β-AgI<sub>3</sub>O<sub>8</sub>, (100)-oriented surface by ML-DFT (r2SCAN) => valence band maximum below the vacuum level 6.37 eV
monolayer SnSe2 on Al(110) by ML-r2SCAN+rVV10 => work of separation without relaxation 5.99 J/m^2
pseudobrookite cobalt dititanate, (010)-oriented surface by an ML model of the study of adsorption in HSE06+D4 (starting from r2SCAN's structures) => energy of adsorption of NH<sub>3</sub> from the D4-corrected HSE06 hybrid functional -1.13 eV
rhombohedral Ga<sub>2</sub>O<sub>3</sub>(01-12)/hexagonal BeO(0001)A heterostructure by ML-r2SCAN+rVV10 with HSE06 band edges => valence band step from BeO to Ga<sub>2</sub>O<sub>3</sub> 0.42 eV